## (11-21) Ir6PdSi surface (P-6m2)
ML-RPBE results
DFT (RPBE) adsorption energy for O*: 0.32 eV